Within ML-HSE06, HLiN₇ (space group #14) is found to have a predicted band gap of 5.25 eV.
Within ML-HSE06, Ba2La2MnW2O12 (space group R-3m) is found to have a predicted band gap of 2.67 eV.
Br₂H₆N₁₄S₄ (space group #2) was studied in ML-HSE06, where its predicted band gap equals 2.89 eV.
Within ML-HSE06, Ca₃Li₁₀N₁₀Zn₇ (space group #31) is found to have a predicted band gap of 2.03 eV.
Within an ML model of an optimally tuned hybrid with spin-orbit coupling, N₈Si₅Ti (space group #174) is found to have a predicted band gap of 3.47 eV.
Cu₂O₅Zr₂ (space group #71) was studied in ML-HSE06, where its predicted band gap equals 2.40 eV.
Within ML-HSE06, ZnInSnSb3 (space group P3m1) is found to have a predicted band gap of 0.00 eV.
RbPb2GaH6 (space group C2/m) was studied in ML-HSE06, where its predicted band gap equals 1.87 eV.
Within ML-HSE06, Ag₂F₆Fr₃ (space group #139) is found to have a predicted band gap of 0.00 eV.
Bi₂O₂₀Pb₃Sb₅ (space group #12) was studied in ML-HSE06, where its predicted band gap equals 0.00 eV.
AsCdGaS (space group #160) was studied in ML-HSE06, where its predicted band gap equals 1.45 eV.
Rb2NaGaSb2 (space group P63) was studied in ML-HSE06, where its predicted band gap equals 1.20 eV.
Within ML-G0W0 with spin-orbit coupling, SSe₃SnSr₃ (space group #160) is found to have a predicted band gap of 1.51 eV.
AcCO₃ (space group #148) was studied in ML-HSE06, where its predicted band gap equals 5.73 eV.
As₁₄Sr₃ (space group #14) was studied in ML-DD-RSH-CAM with spin-orbit coupling, where its predicted band gap equals 1.84 eV.
Within ML-HSE06+D3, MnCrF4 (space group P21/c) is found to have a predicted band gap of 3.66 eV.
Within ML-HSE06, LiZn2AlTe4 (space group I-42m) is found to have a predicted band gap of 2.66 eV.
Within ML-HSE06, H₃C₄IN₃O (space group #26) is found to have a predicted band gap of 3.18 eV.
Within ML-HSE06 with spin-orbit coupling, NiSb₂Sr₂ (space group #12) is found to have a predicted band gap of 0.00 eV.
Within ML-DD-RSH-CAM with spin-orbit coupling, Ag₄HgS₇Si₂ (space group #9) is found to have a predicted band gap of 2.49 eV.
Within an ML model of an optimally tuned hybrid, KMo₂N₁₂NbSi₆ (space group #36) is found to have a predicted band gap of 2.39 eV.
Within ML-HSE06, CSSe₂Y₄ (space group #10) is found to have a predicted band gap of 0.00 eV.
Within ML-HSE06, C3H4SrIN3S (space group P21/c) is found to have a predicted band gap of 5.15 eV.
Co₂Ge₅Li₃Mo₄Ni₃Sc (space group #1) was studied in ML-HSE06, where its predicted band gap equals 0.79 eV.
As₇CuF₄₈N₈O₁₆ (space group #65) was studied in ML-HSE06+D3, where its predicted band gap equals 3.81 eV.
Within ML-HSE06, CaDy₃GaS₇ (space group #173) (remark: 4f levels left out) is found to have a predicted band gap of 3.20 eV.
Within ML-HSE06, GaLaO₂ (space group #12) is found to have a predicted band gap of 0.07 eV.
Within ML-HSE06, LiCa3Nd2HW3O15 (space group Pm) (remark: 4f levels left out) is found to have a predicted band gap of 4.41 eV.
Within ML-HSE06, Ca4LuBi3Sb4Se16 (space group P2/m) is found to have a predicted band gap of 1.15 eV.
K₂LiS₉Sb₃ (space group #9) was studied in an ML model of an optimally tuned hybrid with spin-orbit coupling, where its predicted band gap equals 3.25 eV.
Cu₂MgO₄ (space group #88) was studied in ML-DD-RSH-CAM with spin-orbit coupling, where its predicted band gap equals 2.59 eV.
Within ML-HSE06, Na₃O₁₂S₃Tm (space group #1) (remark: 4f levels left out) is found to have a predicted band gap of 7.51 eV.